formula	space group	theory	shear modulus [GPa]
CaLuCuSeS2	No. 33	ML-r2SCAN+D4	33.7
Ti7TaP8	No. 225	ML-GGA-PBEsol	94